According to ML-HSE06 on a learned potential's paths, B_i migration in B2SbAs (space group P-4m2, no. 115) (ion charge: 3, path: the easiest) has a migration barrier of 0.7 eV.
At the ML-r2SCAN on a learned potential's paths level, Ge migration by the interstitial mechanism in NbGe2 (space group P6422) (path: the easiest) shows a migration barrier of 0.3 eV.
At the ML-HSE06 on a learned potential's paths level, migration of the oxygen vacancy in gadolinium metaborate (GdB3O6) (space group I4/mcm, no. 140) (ion charge: -2, path: the easiest) shows a migration barrier of 0.7 eV.
At the ML-r2SCAN on a learned potential's paths level, migration of the magnesium vacancy in Cu4MgO5 (space group C2/c, no. 15) (ion charge: 2, path: the easiest) shows a migration barrier of 1.6 eV.
At the ML-r2SCAN+U on a learned potential's paths level, Mg migration by the vacancy mechanism in LaAgMgFeO6 (space group Pc) (charge: 3, path: the easiest) shows a migration barrier of 1.8 eV.
At the ML-HSE06 on a learned potential's paths level, migration of the strontium vacancy in RaSr2MgSi2O8 (space group P-3m1, no. 164) (ion charge: 2, path: the easiest) shows a migration barrier of 2.1 eV.
According to ML-r2SCAN+rVV10 on a learned potential's paths, Ag migration by the interstitial mechanism in Mg14Al7Ag9S29 (space group P21/m) (charge: 1, path: the easiest) has a migration barrier of 0.3 eV.
At the ML-r2SCAN on a learned potential's paths level, migration of the strontium vacancy in SrSO2 (space group R-3m, no. 166) (ion charge: 1, path: the easiest) shows a migration barrier of 1.2 eV.